Learned estimates of DFT results for known or invented materials (not first-principles results)

At the ML-r²SCAN level, Ca₃PF₃ [#90] shows a vibrational free energy (1000 K) of -310 meV/atom.
At the ML-r²SCAN level, WAlSr₃N₅ [#12] shows a vibrational free energy (1000 K) of -253 meV/atom.
At the ML-r²SCAN level, RaCO₃ [#62] shows a vibrational free energy (1000 K) of -227 meV/atom.
At the ML-r²SCAN level, Cs3AuSi4 [Pmmn] shows a vibrational free energy (1000 K) of -491 meV/atom.